Estimates, from a fitted model

compound | ML-estimated thermal conductivity [W m⁻¹ K⁻¹]
Li$_3$Al$_{10}$Sb$_7$Te$_9$: 3.3
La6Mg23As: 3.6
SrMg$_2$As$_2$: 5.8
AlZrIr (F-43m): 13
Cs2InLuI8: 0.33
KRb₂I₃ (potassium rubidium iodide): 1.3
BaCoSn (F$\bar{4}$3m): 1.8
ZrOAl: 15
Sm6MnMo6H2O23: 2.8
TiGeO$_4$ (I4$_1$/amd): 6.4
skutterudite RuSb$_3$: 5.0
Al$_{0.1}$Ga$_{0.9}$N (P6$_3$mc): 31
Cu$_2$PdSe$_3$: 6.1
In0.45Al0.55P: 18
CaCd3Sb2TeAs2: 0.9
EuTaGeS$_6$: 1.6